Compound  Space group  Theory  Resistivity at 300 K [μΩ cm]
tetragonal AuLaSb2  P4/nmm, tetragonal  ML-r²SCAN  35
tetragonal ZrInN  P-4m2, tetragonal  ML-r²SCAN  31
orthorhombic Mo2Zn6Al3  Pbam, orthorhombic  ML-r²SCAN  24
tetragonal NiGa8AlGe8  P4/mmm, tetragonal  ML-r²SCAN  30